Predictions of a model fitted to DFT (not calculations):

With ML-r2SCAN+rVV10 with HSE06 band edges, we obtain for the orthorhombic LaScO₃(001)/tetragonal InGaAs₂(001) [zincblende (100)] heterojunction an Ev(LaScO₃) - Ev(InGaAs₂) of -3.09 eV.
With ML-r2SCAN+rVV10 with HSE06 band edges, we obtain for the cubic HoNiSb(100)/rhombohedral GeSb₂Te₄(0001) heterojunction, fit 2 (remark: 4f levels left out) an Ev(HoNiSb) - Ev(GeSb₂Te₄) of 0.29 eV.
Calculations on the rhombohedral LaCuO₂(01-12)/monoclinic ZrSe₃(001) heterojunction with ML-r2SCAN+rVV10 with HSE06 band edges yield an Ev(LaCuO₂) - Ev(ZrSe₃) of -0.19 eV.
Calculations on the cubic Cu₃TaSe₄(110)/cubic Cu₂O(110) heterojunction with ML-r2SCAN+rVV10 with HSE06 band edges yield an Ev(Cu₃TaSe₄) - Ev(Cu₂O) of -0.39 eV.
Calculations on the orthorhombic Sr₂Ge(001)/cubic LaN(100) heterojunction with ML-r2SCAN+rVV10 with HSE06 band edges yield an Ev(Sr₂Ge) - Ev(LaN) of 0.96 eV.
With ML-r2SCAN+rVV10 with HSE06 band edges, we obtain for the trigonal HfS₂(0001)/SiO₂(101) (P4₂/mnm) heterojunction an Ev(HfS₂) - Ev(SiO₂) of 1.99 eV.
With ML-r2SCAN+rVV10 with HSE06 band edges, we obtain for the orthorhombic KAs(001)/orthorhombic Ba₂ZnSb₂(010) heterojunction an Ev(KAs) - Ev(Ba₂ZnSb₂) of -0.24 eV.
With ML-r2SCAN+rVV10 with HSE06 band edges, we obtain for the hexagonal CdSe(10-10)/cubic HfO₂(111) heterojunction an Ev(CdSe) - Ev(HfO₂) of 2.09 eV.
With ML-r2SCAN+rVV10 with HSE06 band edges, we obtain for the rhombohedral ScAlCO(01-12)/orthorhombic CaSO₄(010) heterojunction an Ev(ScAlCO) - Ev(CaSO₄) of 5.31 eV.
With ML-r2SCAN+rVV10 with HSE06 band edges, we obtain for the monoclinic As₂S₃(010)/monoclinic Cu₂SiSe₃(010) heterojunction an Ev(As₂S₃) - Ev(Cu₂SiSe₃) of -1.19 eV.
Calculations on the rhombohedral La₄Ti₃O₁₂(0001)/tetragonal BaTiO₃(110) heterojunction with ML-r2SCAN+rVV10 with HSE06 band edges yield an Ev(La₄Ti₃O₁₂) - Ev(BaTiO₃) of 0.05 eV.
Calculations on Fm-3m Rb2O(110) on Pm-3m SrTiO3(100), fit 3 with ML-r2SCAN+rVV10 with HSE06 band edges yield an Ev(Rb₂O) - Ev(SrTiO₃) of 0.95 eV.